{"compound": "BeZnSi2P4", "space_group": "R3", "system": "Zn migration by the interstitial mechanism, charge: 2, path: the easiest", "method": "ML-r²SCAN on a learned potential's paths", "migration barrier [eV]": 0.50}